Learned estimates of DFT results:

At the ML-DFT (PBEsol) level, the (103) Pr4Te3I surface (space group I4/mmm, tetragonal) shows a surface energy σ of 0.47 J m-2.